ML-r2SCAN+rVV10 with HSE06 band edges gives the interface between Be (0001) and X1 oxyorthosilicate-type La2SiO5 (−101) an n-type barrier height of 3.12 eV.
ML-r2SCAN on a learned potential's paths predicts that La diffusion via vacancies in LaAl2Si2 (I4/mmm) (path: the easiest) has a diffusion barrier of 2.42 eV.
ML-r2SCANh gives Sr3AlZnSnAs5 (I-42d) a high-frequency relative permittivity of 9.3.
ML-r2SCAN+rVV10 predicts that a (11-21)-oriented surface of YMo3Be2 (P6/mmm) has a vacuum work function of 3.95 eV.
ML-r2SCAN+rVV10 gives a (101)-oriented surface of CuCd2GaSe4 (I-42m) (from the bulk band edges) an IP of 5.31 eV.
ML-r2SCAN with HSE06's shift predicts that amorphous Al81La19 oxynitride with 17% N (remark: a learned potential made the glass; this method failed a lab check) has a predicted Tauc gap of 5.00 eV.
ML-r2SCAN meta-GGA predicts that amorphous Zr14Hf11.3Si8O66.7 (remark: a learned potential made the glass) has a low-frequency dielectric constant of 15.8.
ML-r2SCAN+rVV10 predicts that TiN (100) [Fm-3m] grown on PtIn2 (110) [Fm-3m] (remark: this method failed a lab check) has an ideal work of separation (W_sep) of 1.16 J/m^2.
ML-r2SCAN meta-GGA gives InGa3H12 (P63/mmc) a high-frequency relative permittivity of 3.06.
ML-r2SCAN meta-GGA predicts that a (021)-oriented surface of Mg2Ir3Si (Cmmm) has a vacuum work function of 4.06 eV.
ML-r2SCAN+rVV10 predicts that MgIn2TeSe3 (P1) (at 300 K) has a κ_L (isotopically pure) of 4.0 W m⁻¹ K⁻¹.
ML-r2SCAN+rVV10 with HSE06 band edges gives the interface between Co (0001) and fluorite-type BaF2 (111) an n-type barrier height of 3.29 eV.
ML-r2SCAN meta-GGA gives TaMnCo4 (F-43m) an E_form of -0.13 eV atom⁻¹.
ML-r2SCAN with HSE06's shift gives amorphous antimony-selenium-sulfur (43 at.% Sb, 22 at.% Se and 35 at.% S) (remark: a learned potential made the glass; this method failed a lab check) a predicted Tauc gap of 1.50 eV.
ML-PBE0 predicts that RbTlEr4Ir2W4O24 (P2) has a high-frequency relative permittivity of 4.57.
ML-r2SCAN meta-GGA gives SrLa2Te2F4 (I4/mmm) (remark: without LO-TO splitting) a highest phonon wavenumber at q = 0 (without LO–TO splitting) of 313 cm⁻¹.
ML-r2SCAN and r2SCAN+rVV10 predicts that Sr3As2P (P-31m) has a high-frequency relative permittivity of 7.38.
ML-r2SCAN+rVV10 gives CsNaLaCl5 (C2/c) a hole mass of 8.8 m₀.
ML-HSE06 hybrid DFT gives Ce2Y2O7 (Fd-3m) a predicted band gap of 3.58 eV.
ML-r2SCAN meta-GGA predicts that In3CuCl4 (Pmn21) has a modulus of elasticity in shear of 4.9 GPa.
ML-r2SCAN+rVV10 predicts that La4Zr3Po3Se3 (P4/mmm) has a bulk modulus B of 71 GPa.
ML-r2SCAN meta-GGA predicts that Sc3CoNi2Ti3 (Amm2) has an E_form of -0.28 eV atom⁻¹.
ML-DD-RSH-CAM gives interstitial H in Rb2Pt(CO)4 (Imma) (remark: further charges may be stable) a (0/1-) CTL above the VBM of 3.92 eV.
ML-DFT (PBEsol) gives the (001) surface of Am2Ti4Ga3N3 (Cmcm) a surface energy σ of 1.70 J/m^2.